Estimates, from a fitted model

# ML-estimated static dielectric constant; ML-estimated characteristic Debye temperature [K]; ML-estimated bulk modulus [GPa]
SrHf0.35Ti0.65O3 is 101 494 160
VSb5O10 is 26.1 282 35.9
Ca9LuAs3Cl9Br3 is 9.3 264 33.0
Hg10B3Br3O13 is 10.4 169 64
GaP0.98Sb0.02O4 is 5.9 403 39.8
IrTa3LaBa5O16 is 26.9 338 122
Ba0.02MgSr1.98Si2O7 (P-421m) is 8.1 508 104
Bi2IrPd3O8 (P-1) is 19.7 303 154